At the ML-DD-RSH-CAM level, O vacancy in Ba3Bi2O6 (I4/mmm) (remark: further charges may be stable) shows a (+/0) thermodynamic transition level above the valence band edge of 1.90 eV.

According to ML-HSE, Sb at the Ge position in wurtzite-derived CdGeN2 (remark: further charges may be stable) has a (+/0) thermodynamic transition level above the valence band edge of 2.22 eV.

At the ML-r²SCAN with HSE06 band edges level, Mg at the Sn position in Sn2CdSiSe4 (Pmn21) (remark: further charges may be stable) shows a (+/0) thermodynamic transition level above the valence band edge of 0.01 eV.

According to ML-HSE, Y at the Sr position in strontium scandium gallium sulfide Sr2ScGaS5 (Cmc21) (remark: further charges may be stable) has a (+/0) thermodynamic transition level above the valence band edge of 2.82 eV.

According to ML-r²SCAN+rVV10 with HSE06 band edges, Fe at the Cd position in ordered Mg0.5Cd0.5SnAs2 (I-4) (remark: further charges may be stable) has a (+/0) thermodynamic transition level above the valence band edge of 0.27 eV.

At the ML-r²SCAN with HSE06 band edges level, P at the Si position in Cu2ZnSiTe2Se2 (C2) (remark: further charges may be stable) shows a (+/0) thermodynamic transition level above the valence band edge of 0.66 eV.

At the ML-DD-RSH-CAM level, O vacancy in NaPaO3 (P2/c) (remark: further charges may be stable) shows a (+/0) thermodynamic transition level above the valence band edge of 5.13 eV.

According to ML-r²SCAN+rVV10 with HSE06 band edges, a Zn-on-Te antisite in zinc beryllium telluride Zn2Be3Te5 (Cmc21) (remark: further charges may be stable) has a (+/0) thermodynamic transition level above the valence band edge of 0.91 eV.

At the ML-HSE level, As at the Se position in rubidium silver selenide RbAgSe4 (P212121) (remark: further charges may be stable) shows a (+/0) thermodynamic transition level above the valence band edge of 0.45 eV.

At the ML-HSE level, O on P's site in CaMnZnP2 (P21/m) (remark: further charges may be stable) shows a (+/0) thermodynamic transition level above the valence band edge of 0.95 eV.

According to ML-HSE, Sb at the Ge position in BeGe2P2 (P-4m2) (remark: further charges may be stable) has a (+/0) thermodynamic transition level above the valence band edge of 0.91 eV.

At the ML-HSE level, a S interstitial in magnesium sulfide MgS (Fm-3m) (remark: further charges may be stable) shows a (+/0) thermodynamic transition level above the valence band edge of 0.73 eV.